Estimates for ideal, clean interfaces

R-3m Ti8C5(0001) on P4/mmm FeNi(001)
functional: ML-estimated r²SCAN+rVV10
interface separation energy: 5 J/m2

monoclinic TaSb2 (20-1) on an orthorhombic Cr3C2 (001) substrate
functional: ML-estimated r²SCAN+rVV10
interface separation energy: 2.6 J/m2